compound; symmetry; functional; modulus of rigidity (G) [GPa]
PbZn3S4; #121; ML-r2SCAN+rVV10; 20.3
MnNiRhGa; I-4m2; ML-r2SCAN meta-GGA; 78